crystal	space group	system	theory	remark	result
Ir4 Mg3 Zr1	Im-3m	-	ML-r²SCAN	-	plasma frequency 6.27 eV
C9H11O3N	P1	-	ML-r²SCAN	-	shear modulus 5.6 GPa
Rb2CdGeTe4	P2221	neutral Te vacancy, Te-rich	ML-r²SCAN	-	defect formation energy 1.34 eV
rhodium (100) (Fm-3m)/potassium zinc fluoride (100) (Pm-3m)	-	-	ML-r2SCAN+rVV10	this method failed a lab check	work of separation 1.10 J/m²
FeBr3 bilayer	-	-	ML-r2SCAN+rVV10	this method failed a lab check	work of separation 0.202 J/m²
Cu1 P1 Zn1	P-62m	-	ML-r²SCAN	-	bulk modulus 105 GPa
Cu3La gate on amorphous hafnium oxide	-	-	ML-r²SCAN	a learned potential made the glass	unrelaxed work of separation 2.61 J/m²
Ti2AlC (0001) (P63/mmc)/indium antimonide (110) (F-43m)	-	-	ML-r2SCAN+rVV10	this method failed a lab check	work of separation 2.65 J/m²
Nb3Te deposited on SiGe (100)	-	-	ML-r2SCAN with HSE06 band edges	this method failed a lab check	electron barrier 0.62 eV
Cl6 Na2 Sn1	P21/c	-	ML-r2SCAN and r2SCAN+rVV10	-	electronic permittivity 2.82
In6 Lu2 Sr1	Immm	-	ML-r²SCAN	-	shear modulus 28.3 GPa
Ir2 O12 Sc5	C2/m	Ir_Sc–Sc_Ir double antisite, charge: 0	ML-r²SCAN	-	energy to exchange two nearby atoms 1.64 eV